{"compound": "Nb₂CrPd₆", "space_group": "Fmmm", "method": "ML-r2SCAN", "plasma frequency [eV]": 3.29}
{"compound": "Hf₃TaB₂₄", "space_group": "Pm3̄m", "method": "ML-r2SCAN", "plasma frequency [eV]": 6.08}
{"compound": "Ta₄Nb₅ZnIr₂Pd", "space_group": "Cm", "method": "ML-r2SCAN", "plasma frequency [eV]": 3.47}
{"compound": "CaRh₃SiGe", "space_group": "P6̄m2", "method": "ML-r2SCAN", "plasma frequency [eV]": 5.19}
{"compound": "La₅GaSb₅", "space_group": "P6̄m2", "method": "ML-r2SCAN", "plasma frequency [eV]": 2.11}
{"compound": "Ca₂Rh₂Sb", "space_group": "C2/c", "method": "ML-r2SCAN", "plasma frequency [eV]": 2.18}
{"compound": "Co₅Ca", "space_group": "Cmmm", "method": "ML-r2SCAN", "plasma frequency [eV]": 4.70}
{"compound": "LaCrC2", "space_group": "Amm2", "method": "ML-r2SCAN", "plasma frequency [eV]": 2.41}
{"compound": "La7Sc7Ru10Pt", "space_group": "R3", "method": "ML-r2SCAN", "plasma frequency [eV]": 2.03}
{"compound": "Gd5Pb6Cl3", "space_group": "C2/m", "method": "ML-r2SCAN", "plasma frequency [eV]": 2.28}
{"compound": "Ti₅Al₃Ge₄Pt", "space_group": "P3", "method": "ML-r2SCAN", "plasma frequency [eV]": 2.02}
{"compound": "Ta₃SnW", "space_group": "C2/m", "method": "ML-r2SCAN", "plasma frequency [eV]": 3.14}
{"compound": "YAl₅Cu₄₅Ag₁₄", "space_group": "P4/mmm", "method": "ML-r2SCAN", "plasma frequency [eV]": 5.82}
{"compound": "Ni₅Ir₃", "space_group": "P4/mmm", "method": "ML-r2SCAN", "plasma frequency [eV]": 5.82}
{"compound": "Zr₂ZnGaPd₂PtAu", "space_group": "R3̄m", "method": "ML-r2SCAN", "plasma frequency [eV]": 4.26}
{"compound": "IrGe₄P₄", "space_group": "P1", "method": "ML-r2SCAN", "plasma frequency [eV]": 3.03}